Machine-learning estimates, not calculations

hexagonal Zr (0001)/rhombohedral Al$_{2}$O$_{3}$ (0001) junction by surrogate r²SCAN+rVV10 (remark: this method failed a lab check: work of separation) => W$_{sep}$ 1.8 J m⁻²
fcc Ac (111)/monoclinic YTaO$_{4}$ (010) junction by surrogate r²SCAN+rVV10 (remark: this method failed a lab check: work of separation) => W$_{sep}$ 1.2 J m⁻²
palmierite-type Sr$_{3}$V$_{2}$O$_{8}$ (0001)/tetragonal SrCu$_{2}$O$_{2}$ (100) junction by surrogate r²SCAN+rVV10 => W$_{sep}$ 1.1 J m⁻²
R-3c Ni3C(01-12) on Pmmn Cu3Al(100) by surrogate r²SCAN+rVV10 => W$_{sep}$ 4 J m⁻²